Values estimated by a neural network for materials that may not exist:

[ML-r2SCAN+rVV10] Pb(001) on KBr(110) (rock salt structure) (remark: this method failed a lab check): contact angle = 120 degrees
[ML-r2SCAN+rVV10 and r2SCAN] SbPS3 in Ima2: hole polaron stabilization energy = 43 meV